B6P(10-11) [R-3m]/Bi12GeO20(110) [I23] stack | ML-r²SCAN+rVV10 with HSE06 band edges | valence offset (film less substrate): 0.63 eV
Sr0.6Ta0.4O1.6/Ge gate stack | ML-r²SCAN with hybrid band edges (remark: a learned potential made the glass; this method failed a lab check) | electron barrier: 2.50 eV
CaYAuSn(310) surface (space group F-43m) | an ML model of the study of adsorption in HSE06+D4 (starting from r²SCAN+rVV10's structures) | adsorption energy of CO by HSE06+D4: -1.23 eV
C10H14N8O5 (space group Pmmn) | ML-DFT-r2SCAN (remark: without LO-TO splitting) | top optical phonon: 3444 cm⁻¹